# A fitted model's guesses for possibly hypothetical materials

With ML-r2SCAN+rVV10, we obtain for amorphous S78Sc22 oxide (remark: a learned potential made the glass) a formation energy per atom of -2.2 eV/atom.
With ML-r2SCAN+rVV10 with HSE06 band edges, we obtain for monolayer PdSe2 on Cu(110) (remark: this method failed a lab check) a φ_Bn of 0.9 eV.